Properties predicted by machine learning:

With ML-r2SCAN+rVV10, we obtain for MgCd4S5 (I-4m2) an estimated bandgap volume deformation potential αV of -2.6 eV.
Calculations on monoclinic Cs6Zn3Te3Se4S8 (Cm) with ML-r2SCAN yield an estimated bandgap volume deformation potential αV of 1.1 eV.